## BaRe2P2 in I4/mmm
ML-DFT (r2SCAN) results
vibrational Helmholtz free energy at 50 K: 36.7 meV per atom

## Mo2Rh3Ga3 in Amm2
ML-DFT (r2SCAN) results
absorptive part of the interband relative permittivity at 1.25 eV: 34.6

## RuRhAl2 in Fm-3m
ML-DFT (r2SCAN) results
vl: 7.00 km s⁻¹

## Sc6CoZn5 in Cmmm
ML-DFT (r2SCAN) results
absorptive part ε2 of the interband dielectric function averaged from 800 to 2500 nm: 19.0

## dicalcium silicate in R-3m
ML-r2SCAN+U results
dE_g/dP: 37 meV/GPa

## scheelite-type europium orthovanadate, temp. 300 K
ML-DFT (r2SCAN) results
lattice contribution to the thermal conductivity: 6.4 W m⁻¹ K⁻¹

## amorphous Al–Sr–Ti–O (26.8 at.% Al, 10.3 at.% Sr, 4.1 at.% Ti and 58.8 at.% O)
ML-r2SCAN+rVV10 results
remark: a learned potential made the glass
average cation coordination: 5.03

## aluminum antimonide/InxAl1−xSb (x = 0.0625) heterojunction on a (001) GaSb substrate
ML-HSE06 + spin-orbit coupling results
estimated bandgap of AlSb: 1.46 eV